two-layer NbOCl2 slab by ML-r2SCAN+rVV10 (remark: this method failed a lab check) -> separation work 0.218 J m⁻²
two-layer SrHI slab by ML-r2SCAN+rVV10 (remark: this method failed a lab check) -> separation work 0.251 J m⁻²
two-layer TaPd2Te2 slab by ML-r2SCAN+rVV10 (remark: this method failed a lab check) -> separation work 0.374 J m⁻²
two-layer CoTe2Br slab by ML-r2SCAN+rVV10 (remark: this method failed a lab check) -> separation work 0.406 J m⁻²